Compound, Space group, Case, Theory, Remark, Result
Ba2BeS3, Pnma, La on Ba's site, "an ML model of the study of a defect (r2SCAN, against HSE06's band edges)", further charges may be stable, "E_form (mid-gap Fermi level, growth conditions favoring the defect) -0.72 eV"
SiC, "P63mc, hexagonal", antimony substitutional on silicon, "an ML model of the study of a defect (r2SCAN, against HSE06's band edges)", further charges may be stable, "E_form (mid-gap Fermi level, growth conditions favoring the defect) 2.87 eV"
BaPbS2, "R-3m, rhombohedral", "sulfur on the barium site, in the growth limit that most favours this defect", ML-r2SCAN+rVV10 with HSE06 band edges, further charges may be stable, formation energy (EF = Eg/2) 1.12 eV
ZnBe3Se4, "P-43m, cubic", "lithium substitutional on zinc, in the growth limit that most favours this defect", ML-r2SCAN with HSE06 band edges, further charges may be stable, formation energy (EF = Eg/2) -0.31 eV
MgZnTe2, "P-4m2, tetragonal", "aluminum substitutional on magnesium, in the growth limit that most favours this defect", ML-r2SCAN+rVV10 with HSE06 band edges, further charges may be stable, formation energy (EF = Eg/2) 0.02 eV
Zn2CdTe3, "Cc, monoclinic", "tellurium on the cadmium site, in the growth limit that most favours this defect", ML-r2SCAN+rVV10 with HSE06 band edges, further charges may be stable, formation energy (EF = Eg/2) 1.79 eV
CdGeAsP, "Cc, monoclinic", "boron substitutional on germanium, in the growth limit that most favours this defect", ML-r2SCAN with HSE06 band edges, further charges may be stable, formation energy (EF = Eg/2) 1.46 eV
BaSrO2, Pnma, "La on Sr's site, in the growth that favours it most", ML-r2SCAN with HSE06 band edges, further charges may be stable, formation energy (EF = Eg/2) -1.33 eV